Machine-learning estimates, not calculations

According to ML-predicted DFT-r2SCAN, interstitial Mn (Mn$_{i}$) diffusion in rutile GeO$_2$ (q = +2) has a migration barrier of 0.59 eV.
At the ML-predicted DFT-r2SCAN level, Cr migration by the interstitial mechanism in SiGe (space group F-43m) (ordered zinc-blende, charge +3) shows a migration barrier of 1.26 eV.
At the ML-DFT-r2SCAN level, interstitial Si (Si$_{i}$) diffusion in diamond-cubic Ge (q = +2) shows a migration barrier of 1.04 eV.
According to ML-estimated DFT-r2SCAN, interstitial Ta (Ta$_{i}$) diffusion in zincblende ZnS (q = +1) has a migration barrier of 1.25 eV.
At the ML-DFT-r2SCAN level, vacancy-assisted diffusion of substitutional vanadium on Si sites in 4H-SiC (q = -1) shows a migration barrier of 4.47 eV.
At the ML-DFT-r2SCAN level, interstitial Au (Au$_{i}$) diffusion in zincblende CdTe (q = +1) shows a migration barrier of 0.53 eV.
At the ML-predicted DFT-r2SCAN level, vacancy-assisted diffusion of substitutional Ge on Zn sites in wurtzite ZnO (q = 0) shows a migration barrier of 1.72 eV.
At the ML-DFT-HSE06 level, C migration by the interstitial mechanism in La2O3 (space group P-3m1) (hexagonal, charge 0) shows a migration barrier of 1.67 eV.
According to ML-predicted DFT-r2SCAN, interstitial Sn (Sn$_{i}$) diffusion in tetragonal ZrO$_2$ (q = +4) has a migration barrier of 2.7 eV.
According to surrogate DFT-r2SCAN, interstitial Sb (Sb$_{i}$) diffusion in zincblende ZnSe (q = 0) has a migration barrier of 0.6 eV.
According to ML-predicted DFT-r2SCAN, interstitial Cu (Cu$_{i}$) diffusion in polar orthorhombic HfO$_2$ (q = 0) has a migration barrier of 1.18 eV.
At the surrogate DFT-r2SCAN level, vacancy-assisted diffusion of substitutional Sc on Ni sites in fcc Ni shows a migration barrier of 1.36 eV.